Calculated results with some random noise added

rutile SnO2, nearest-neighbor pair of Ta in place of one Sn atom and Ga substituting for Sn
functional: approximate HSE06
equilibrium binding energy at mid-gap: 0.68 eV

c-Si, Pt_Si-S_Si complex
functional: approximate HSE06
stabilization energy of the pair in Pt_Si(0) + S_Si(+1) → Pt_Si–S_Si(+1): 1.38 eV

4H-SiC, Cl on C's site next to Ti on Si's site
functional: approximate HSE06
defect-pair binding energy for Cl_C(+1) + Ti_Si(0) → Cl_C–Ti_Si(+1): 1.47 eV

InGaZnO4 (P2/m), Hf_In substitutional defect as a nearest neighbour of the V_O defect, an ordered alloy
functional: approximate HSE06
binding energy associated with Hf_In(+1) + v_O(+2) → Hf_In–v_O(+3): -0.28 eV